Compound & Space group & Case & Method & Electron work function [eV] \\
\hline
Sr3IrGa3 & C2/m & (001) surface & ML-r²SCAN & 2.62 \\
Hf3ZrTa6Tc2Mo2 & I4/mmm & (112) surface & ML-r²SCAN & 3.92 \\
hexagonal GaCuLi & P6$_{3}$/mmc & (20$\bar{2}$1) face & ML-r²SCAN & 3.55 \\
VPd2Ag & P4/mmm & (001) surface & ML-r2SCAN+D4 & 4.19 \\
orthorhombic Ni$_{2}$RhTi$_{6}$ & Fmmm & (010) face & ML-r²SCAN & 4.07 \\
Ti3S8 & R-3 & (0001) surface & ML-r2SCAN+rVV10 & 5.73 \\
monoclinic RhNi$_{6}$Ti$_{2}$ & C2/m & (001) face & ML-r²SCAN & 4.72 \\
orthorhombic AuIr$_{2}$Ti$_{2}$ & Cmcm & (001) face & ML-GGA-PBEsol & 4.72 \\